Source of all values: a machine-learned model estimating the named method's output, not calculations or measurements. Some random noise has been added.

If you need the E_bind (neutral defects, energy released on pairing) for a pair made of C on the As site and Cl on the As site in CuAu-I ordered In0.5Ga0.5As (chemically ordered alloy), ML-DFT-HSE06 gives 1.10 eV.
We consider Ba on Zn's site next to Pd on Zn's site in wurtzite ZnO (P63mc), for which the ML-DFT-HSE06 binding energy (positive if they attract) (between neutral defects) is 0.7 eV.
According to ML-DFT-HSE06, the E_bind (positive if bound) for neutral defects for the Al–Ru complex (Al_{i}–Ru_{i}) in zinc-blende Si0.5Ge0.5 (ordered alloy phase) equals 1.3 eV.
The ML-DFT-HSE06 value of the complex binding energy (positive means attraction) for neutral defects for the Mg-Co pair (Mg_{Sc}–Co_{i}) in cubic scandia (Ia-3) is about 4.9 eV.
The ML-DFT-r2SCAN result for the work of separation after relaxation of a film of CuAu(101) on NaF(001) with 9.6e14 hydrogen atoms per square centimetre at the interface (remark: not checked against measurements) is 0.2 J/m^2.
